BiCuTeO6(11-1) (P2/c), from the bulk band edges; ML-r2SCAN; ionization energy 6.68 eV
phosphorus(V) oxide (P2O5) (P41212); ML-HSE06 (remark: without LO-TO splitting); top optical phonon 1373 cm-1
Gd3O (gadolinium oxide) (R32); ML-r2SCAN, quasi-harmonic to first order; mean linear thermal expansion at 300 K by r2SCAN 10.7 10⁻⁶/K
Ta on top of ZnSe(001); ML-r2SCAN; interface energy 0.49 J/m²